Approximate values from a learned model.

Calculations on Pnma Ca3AsN(110) on P63/mmc InGaO3(0001) with ML-r2SCAN+rVV10 (remark: this method failed a lab check) yield a work of separation of 1.63 J m⁻².
With ML-DFT-PBEsol, we obtain for monoclinic Se2Al3 in C2/m a bulk modulus of 32.6 GPa.
Calculations on Pm-3m BaSnO3(100) on Fm-3m CdO(100) with ML-r2SCAN+rVV10 (remark: this method failed a lab check) yield a work of separation of 1.88 J m⁻².
Calculations on cubic Mg3Ge14Te44Mo2Pd6 in Fd-3m with ML-r2SCAN+rVV10 (remark: without LO-TO splitting) yield a highest Γ-point phonon frequency of 257 cm⁻¹.
With ML-DFT-r2SCAN, we obtain for a (001)-oriented surface of tetragonal Ta2Nb5Ir in I4/mmm a work function Φ of 3.83 eV.
With ML-r2SCAN+rVV10, we obtain for amorphous In43Mg25Sn24W8 oxide (remark: a learned potential made the glass) a density of 6.22 g/cc.
With ML-r2SCAN+U+rVV10, we obtain for orthorhombic SnMnO2Cl2 in Pmm2 an estimated energy gap of 1.63 eV.
With ML-r2SCAN with HSE06 band edges, we obtain for the MgEr/CdS (0001) interface (remark: this method failed a lab check; 4f levels left out) a Schottky barrier to the conduction band of -0.36 eV.
With ML-DFT-HSE06, we obtain for the (0001) surface of KLa2AuO4 in P-3m1 (from the bulk band edges) a VBM depth below vacuum of 3.23 eV.
Calculations on a-S0.61Sb0.39 with an ML model of a learned potential yield a density of 4.00 g/cc.
Calculations on ZnCdCS2O2 in P21 with ML-DFT-r2SCAN yield an electronic dielectric permittivity εel (r2SCAN meta-GGA) of 3.87.
Calculations on the ZrO2/Lu3Zr interface with ML-DFT-r2SCAN (remark: a learned potential made the glass) yield an unrelaxed W_sep of 4.82 J m⁻².
With ML-DFT-r2SCAN, we obtain for the HfO2/Mg3Ba interface, with 4.5 O/nm² at the interface (remark: a learned potential made the glass) an unrelaxed W_sep of 2.75 J m⁻².
Calculations on the (021) surface of Si3GeSe6 in Cmc21 with ML-r2SCAN+rVV10 yield a surface energy of 0.22 J m⁻².
With ML-DFT-HSE06, we obtain for monoclinic K10MgTb8GeS20 in P2 (remark: 4f levels left out) an estimated energy gap of 2.05 eV.
With ML-DD-r2SCANH with spin-orbit coupling, we obtain for rhombohedral Cs2RbV3O9 in R3 an estimated energy gap of 6.43 eV.
With ML-r2SCAN+rVV10, we obtain for amorphous As32Bi5Se35Nb28 (remark: a learned potential made the glass) an energy of formation from the elements of -0.42 eV atom⁻¹.
Calculations on orthorhombic CaMgInSn in Pmmm with ML-DFT-r2SCAN yield a heat of formation of -0.40 eV atom⁻¹.
Calculations on the Pd/3C-SiC (100) interface with ML-DFT-r2SCAN yield an interface energy per unit area of -0.37 J m⁻².
Calculations on tetragonal GaNi2B2Rh6 in P4/mmm with ML-DFT-r2SCAN yield a bulk modulus of 234 GPa.
Calculations on amorphous B53W47 oxynitride with 43% N with ML-DFT-r2SCAN (remark: a learned potential made the glass) yield a static relative permittivity εr of 10.1.
With ML-r2SCAN+rVV10, we obtain for cubic ScB12 (111) with a hexagonal Tb (0001) overlayer (remark: this method failed a lab check) a work of separation of 5.29 J m⁻².
Calculations on an InAs0.8125P0.1875/AlAs0.875P0.125 heterostructure, strained to InP (001) with ML-HSE06+SOC (remark: this method failed a lab check) yield an Ec(AlAs0.875P0.125) - Ec(InAs0.8125P0.1875) of 0.64 eV.
With ML-r2SCAN with HSE06 band edges, we obtain for a Si interstitial (Si_i) in cubic BaSi7N10 in Fm-3m (at the chemical potential limit most favorable to the defect) (remark: further charges may be stable) a formation energy for EF in the middle of the band gap of 5.30 eV.
With an ML model of a learned potential, we obtain for a-Te0.47Se0.26Si0.23As0.04 a density of 4.18 g/cc.
Calculations on SnV4O12 in C2 with ML-DFT-r2SCAN yield a bulk modulus of 39.9 GPa.
Calculations on Cu(111) on PbO(001) (litharge structure) with ML-r2SCAN+rVV10 with HSE06 band edges yield a Schottky barrier to the conduction band of 0.68 eV.
Calculations on amorphous zirconium tellurium oxynitride (Te/(Zr+Te) = 0.23, N/(N+O) = 0.37) with ML-r2SCAN+rVV10 (remark: a learned potential made the glass) yield an energy of formation from the elements of -2.45 eV atom⁻¹.
Calculations on trigonal Sr3Cu2WO9 in P-3m1 with ML-DFT-HSE06 yield an estimated energy gap of 1.71 eV.
With ML-r2SCAN+rVV10, we obtain for amorphous silicon-hydrogen (54 at.% Si and 46 at.% H, 1.885 g/cm3) (remark: a learned potential made the glass) an energy of formation from the elements of 0.18 eV atom⁻¹.
With ML-r2SCAN with HSE06's shift, we obtain for a-Te0.49Se0.44Sb0.07 (remark: a learned potential made the glass; this method failed a lab check) an estimated optical band gap (Tauc) of 0.66 eV.
With ML-r2SCAN+rVV10, we obtain for Ga5BiP4 in P3m1 a heat of formation of -0.35 eV atom⁻¹.